{"formula": "Co(0001) on Li2O(111) (antifluorite structure)", "xc": "ML-r2SCAN+rVV10 with HSE06 band edges", "n-type Schottky barrier height [eV]": 5.21}
{"formula": "Os(0001) on MgO(001) (rock salt structure)", "xc": "ML-r2SCAN+rVV10 with HSE06 band edges", "n-type Schottky barrier height [eV]": 4.27}
{"formula": "interface between Bi(0001) and NaTaO3(120)", "xc": "ML-r2SCAN+rVV10 with HSE06 band edges", "n-type Schottky barrier height [eV]": 0.19}
{"formula": "interface between CuPd(110) and BeAl2O4(100)", "xc": "ML-r2SCAN+rVV10 with HSE06 band edges", "n-type Schottky barrier height [eV]": 5.52}
{"formula": "Al(001) on CaMoO4(112) (scheelite structure)", "xc": "ML-r2SCAN+rVV10 with HSE06 band edges", "n-type Schottky barrier height [eV]": 0.45}
{"formula": "Na(110) on CaO(001) (rock salt structure)", "xc": "ML-r2SCAN+rVV10 with HSE06 band edges", "n-type Schottky barrier height [eV]": 1.86}
{"formula": "Mg(0001) on Li2SiO3(100) (lithium metasilicate structure)", "xc": "ML-r2SCAN+rVV10 with HSE06 band edges", "n-type Schottky barrier height [eV]": 2.47}
{"formula": "interface between Al(001) and Mg2SiO4(100)", "xc": "ML-r2SCAN+rVV10 with HSE06 band edges", "n-type Schottky barrier height [eV]": 2.71}
{"formula": "interface between Ce(001) and MgWO4(−111)", "xc": "ML-r2SCAN+rVV10 with HSE06 band edges", "n-type Schottky barrier height [eV]": 0.54}
{"formula": "interface between Mg(0001) and Si-terminated La2SiO5(010)", "xc": "ML-r2SCAN+rVV10 with HSE06 band edges", "n-type Schottky barrier height [eV]": 1.34}
{"formula": "Ta(110) on SnO2(110) (rutile structure)", "xc": "ML-r2SCAN+rVV10 with HSE06 band edges", "n-type Schottky barrier height [eV]": -0.49}
{"formula": "interface between Pd(111) and Li3PO4(010)", "xc": "ML-r2SCAN+rVV10 with HSE06 band edges", "n-type Schottky barrier height [eV]": 4.87}
{"formula": "Ru(0001) on Y2Si2O7(111) (thortveitite structure)", "xc": "ML-r2SCAN+rVV10 with HSE06 band edges", "n-type Schottky barrier height [eV]": 2.48}
{"formula": "interface between TiN(001) and CaCO3(10−14)", "xc": "ML-r2SCAN+rVV10 with HSE06 band edges", "n-type Schottky barrier height [eV]": 2.23}
{"formula": "interface between NiAl(110) and LaPO4(001)", "xc": "ML-r2SCAN+rVV10 with HSE06 band edges", "n-type Schottky barrier height [eV]": 3.03}
{"formula": "interface between Ag(001) and Li2CO3(001)", "xc": "ML-r2SCAN+rVV10 with HSE06 band edges", "n-type Schottky barrier height [eV]": 3.55}
{"formula": "interface between Hf(0001) and Y2SiO5(001)", "xc": "ML-r2SCAN+rVV10 with HSE06 band edges", "n-type Schottky barrier height [eV]": 2.18}
{"formula": "interface between Sb(0001) and YTaO4(010)", "xc": "ML-r2SCAN+rVV10 with HSE06 band edges", "n-type Schottky barrier height [eV]": 1.52}
{"formula": "interface between Ag(001) and MgF2(100)", "xc": "ML-r2SCAN+rVV10 with HSE06 band edges", "n-type Schottky barrier height [eV]": 2.19}
{"formula": "Ca(001) on SrMoO4(112) (scheelite structure)", "xc": "ML-r2SCAN+rVV10 with HSE06 band edges", "n-type Schottky barrier height [eV]": 0.44}
{"formula": "Cu(111) on LaPO4(010) (monazite structure)", "xc": "ML-r2SCAN+rVV10 with HSE06 band edges", "n-type Schottky barrier height [eV]": 3.62}
{"formula": "interface between Ta(110) and Ti-terminated PbTiO3(100)", "xc": "ML-r2SCAN+rVV10 with HSE06 band edges", "n-type Schottky barrier height [eV]": 0.29}
{"formula": "interface between La(111) and Ca-terminated CaZrO3(010)", "xc": "ML-r2SCAN+rVV10 with HSE06 band edges", "n-type Schottky barrier height [eV]": 0.84}
{"formula": "interface between Ag(111) and ZnGa2O4(001)", "xc": "ML-r2SCAN+rVV10 with HSE06 band edges", "n-type Schottky barrier height [eV]": 1.19}